Output of a DFT surrogate for known or invented materials:

amorphous Mg$_{0.62}$Si$_{0.22}$Ta$_{0.1}$Al$_{0.06}$O$_{1.4}$ was studied in ML-r²SCAN (remark: a learned potential made the glass), where its predicted band gap including tail states equals 4.09 eV.

Within ML-r²SCAN, amorphous As71La29 oxynitride with 10% N (remark: a learned potential made the glass) is found to have a predicted band gap including tail states of 3.10 eV.

amorphous Si$_{0.07}$S$_{0.93}$ was studied in ML-r2SCAN+D3 (remark: a learned potential made the glass), where its predicted band gap excluding tail states equals 2.61 eV.

Within ML-r²SCAN, amorphous SiAlO$_{x}$N$_{y}$ (Si:Al = 68:32, O:N = 62:38) (remark: a learned potential made the glass) is found to have a predicted band gap including tail states of 3.64 eV.

Within ML-r²SCAN, amorphous Pt38Al36Mg18Si8 oxide (remark: a learned potential made the glass) is found to have a predicted band gap including tail states of 3.03 eV.

amorphous Si$_{0.51}$Ta$_{0.49}$O$_{2.245}$ was studied in ML-r²SCAN (remark: a learned potential made the glass), where its predicted band gap including tail states equals 3.99 eV.

Within ML-HSE, amorphous As44Ga6Se38Te12 (remark: a learned potential made the glass) is found to have a predicted band gap excluding tail states of 1.83 eV.

amorphous Sb oxynitride with 35% N was studied in ML-HSE (remark: a learned potential made the glass), where its predicted band gap including tail states equals 2.50 eV.

amorphous SiSrO$_{x}$N$_{y}$ (Si:Sr = 94:6, O:N = 88:12) was studied in ML-HSE (remark: a learned potential made the glass), where its predicted band gap including tail states equals 4.85 eV.

Within ML-r²SCAN, amorphous Mg$_{0.61}$Al$_{0.31}$Sc$_{0.08}$O$_{1.195}$ (remark: a learned potential made the glass) is found to have a predicted band gap including tail states of 3.63 eV.

Within ML-r2SCAN+D3, amorphous Si$_{0.13}$Se$_{0.87}$ (remark: a learned potential made the glass) is found to have a predicted band gap excluding tail states of 1.79 eV.

amorphous Ge$_{0.3}$As$_{0.16}$Te$_{0.24}$Se$_{0.3}$ was studied in ML-r2SCAN+D3 (remark: a learned potential made the glass), where its predicted band gap excluding tail states equals 1.21 eV.

Within ML-r²SCAN, amorphous La$_{0.6}$Si$_{0.36}$Ta$_{0.04}$O$_{1.72}$ (remark: a learned potential made the glass) is found to have a predicted band gap including tail states of 4.37 eV.

Within ML-HSE, amorphous Si67Y33 oxynitride with 26% N (remark: a learned potential made the glass) is found to have a predicted band gap including tail states of 4.64 eV.

Within ML-r2SCAN+D3, amorphous Ge$_{0.28}$Sb$_{0.17}$Te$_{0.05}$S$_{0.5}$ (remark: a learned potential made the glass) is found to have a predicted band gap excluding tail states of 1.66 eV.

amorphous Si$_{0.33}$Te$_{0.22}$Se$_{0.45}$ was studied in ML-r2SCAN+D3 (remark: a learned potential made the glass), where its predicted band gap excluding tail states equals 1.93 eV.

Within ML-r2SCAN+D3, amorphous Si$_{0.17}$Sb$_{0.13}$Se$_{0.7}$ (remark: a learned potential made the glass) is found to have a predicted band gap excluding tail states of 1.76 eV.

amorphous SiAlO$_{x}$N$_{y}$ (Si:Al = 59:41, O:N = 81:19) was studied in ML-HSE (remark: a learned potential made the glass), where its predicted band gap including tail states equals 4.77 eV.

amorphous Si$_{0.63}$Al$_{0.22}$Sc$_{0.08}$Ti$_{0.07}$O$_{1.85}$ was studied in ML-r²SCAN (remark: a learned potential made the glass), where its predicted band gap including tail states equals 3.42 eV.

Within ML-HSE, amorphous Ge$_{0.2}$Si$_{0.08}$S$_{0.72}$ (remark: a learned potential made the glass) is found to have a predicted band gap excluding tail states of 3.23 eV.

Within ML-HSE, amorphous Si88Ta10Mg2 oxynitride with 39% N (remark: a learned potential made the glass) is found to have a predicted band gap including tail states of 3.44 eV.

Within ML-HSE, amorphous As89Sc11 oxide (remark: a learned potential made the glass) is found to have a predicted band gap including tail states of 4.49 eV.

amorphous Si64Ti36 oxynitride with 20% N was studied in ML-HSE (remark: a learned potential made the glass), where its predicted band gap including tail states equals 3.23 eV.

Within ML-HSE, amorphous Si21Sb4Se75 (remark: a learned potential made the glass) is found to have a predicted band gap excluding tail states of 2.50 eV.

Within ML-HSE, amorphous Y38Al36Si26 oxide (remark: a learned potential made the glass) is found to have a predicted band gap including tail states of 5.51 eV.

Within ML-HSE, amorphous Ge36Si20S23Te21 (remark: a learned potential made the glass) is found to have a predicted band gap excluding tail states of 1.68 eV.

amorphous Ga$_{0.06}$Ge$_{0.38}$Si$_{0.19}$Se$_{0.1}$S$_{0.27}$ was studied in ML-HSE (remark: a learned potential made the glass), where its predicted band gap excluding tail states equals 1.86 eV.

Within ML-r²SCAN, amorphous Si$_{0.55}$Sr$_{0.27}$Ta$_{0.11}$Ti$_{0.07}$O$_{1.785}$ (remark: a learned potential made the glass) is found to have a predicted band gap including tail states of 3.53 eV.

amorphous Sb85Al15 oxynitride with 36% N was studied in ML-HSE (remark: a learned potential made the glass), where its predicted band gap including tail states equals 2.58 eV.

amorphous Si77Ta17Y6 oxide was studied in ML-HSE (remark: a learned potential made the glass), where its predicted band gap including tail states equals 5.35 eV.

amorphous SiSrTaO$_{x}$N$_{y}$ (Si:Sr:Ta = 72:20:8, O:N = 86:14) was studied in ML-HSE (remark: a learned potential made the glass), where its predicted band gap including tail states equals 4.37 eV.

Within ML-HSE, amorphous Si$_{0.31}$Se$_{0.69}$ (remark: a learned potential made the glass) is found to have a predicted band gap excluding tail states of 2.98 eV.